orthorhombic GdBe(MoN)$_{6}$·4H$_{2}$O in Cmcm / ML-r²SCAN+rVV10 / modulus of rigidity (G) 60 GPa